Please note that all values here are machine-learned estimates of the indicated method's results, not actual calculations or measurements. Some random noise has been added.

This section concerns Au(001)/AlF3(01-12) with a sheet density of 5.0e14 B atoms per cm² between film and substrate (remark: this method failed a lab check: a work of adhesion's change between two substrates), whose relaxed film-substrate work of separation in surrogate r2SCAN+rVV10 is 0.5 J/m^2.
The surrogate HSE data give the sequential binding energy (energy with which the preformed neutral cluster holds one further neutral interstitial) for a single Ru interstitial added to a dopant-vacancy complex of composition CV in silicon-I as 4.6 eV.
We report the surrogate HSE Eb (neutral pair from neutral constituents, positive if bound) for Zn_{i}–O_{i} in zinc-blende SiGe (No. 216, an ordered alloy) as 1.19 eV.
Surrogate r²SCAN puts the segregation energy per dopant atom for interstitial Cr at the interface between TaGe2 and Ge(111) (remark: an idealized interface) at about -3.3 eV.
For the vacancy-centred Ga3V cluster in α-Ge after capturing the W_i defect (remark: all defects neutral), surrogate HSE gives the incremental interstitial binding energy as 2.8 eV.
In this work, the interface segregation energy (referenced to the dopant inside the semiconductor, negative if the best interface site attracts it) for the FeGe (FeSi type)/Ge(001) heterointerface hosting interstitial O (remark: an idealized interface) at the surrogate r²SCAN level is -1.0 eV.
Applied to Mn on In's site next to N on As's site in CuAu-I ordered InGaAs2 (P-4m2, an ordered alloy), surrogate HSE gives the complex binding energy (neutral pair from neutral constituents, > 0 is attractive) as about -0.06 eV.
Question: For the Ru<sub>Si</sub>-B<sub>Si</sub> complex in Si (silicon), what is the binding energy (positive if they attract) (between neutral defects) in surrogate HSE? Answer: 0.51 eV.
[surrogate HSE] The binding energy of the complex (neutral pair from neutral constituents, isolated defects minus complex) for the Ga-Na pair (GaZr–NaZr) in monoclinic ZrO2 (P2_1/c, monoclinic) is -0.7 eV.
According to surrogate r²SCAN, the relaxed work of separation (impurity left on the energetically preferred surface) for Ru(0001)/B-ended HfB2(0001) with an amount of Cl equivalent to 0.44 ML between film and substrate (remark: not checked against measurements) equals 0.4 J/m^2.
For a substitutional hafnium dopant neighboring a substitutional carbon dopant (Hf_Si–C_Si) in diamond cubic silicon, the complex binding energy (neutral pair from neutral constituents, isolated defects minus complex) at the surrogate HSE level of theory is 1.79 eV.
For a system consisting of the Co_i–Ta_i complex in gallium nitride (GaN), the surrogate HSE E_bind (energy cost of separating the pair) for neutral defects is about 2.7 eV.
If surrogate HSE is used for Ag on C's site next to S on C's site in C (Fd-3m), the resulting binding energy (positive if they attract) (between neutral defects) is 3.0 eV.
Evaluating the binding energy Eb for neutral defects (energy cost of separating the pair) for a nearest-neighbor Fe_Zn–Ga_Zn pair in zinc oxide ZnO with surrogate HSE gives 0.9 eV.
The predicted relaxed work of separation (impurity left on the energetically preferred surface) for a layer of TiN(001) on a substrate of CoSi(001) with 0.22 ML of B sandwiched between them (remark: not checked against measurements), using surrogate r²SCAN, is about 1.5 J/m^2.
The surrogate r2SCAN+rVV10 work of separation (relaxed, with the impurity staying on whichever surface gives the lower energy) for a layer of Tl(0001) on a substrate of O-ended PtCoO2(0001) with 5.6e14 Cl atoms per square centimetre sandwiched between them (remark: this method has passed no lab check, and failed one on pairs that react) is 2.3 J/m^2.
What does surrogate HSE give for the binding energy Eb (neutral defects, energy cost of separating the pair) of a Pt–As defect pair (Ptᵢ–As_{Ge}) in α-germanium? 0.4 eV.
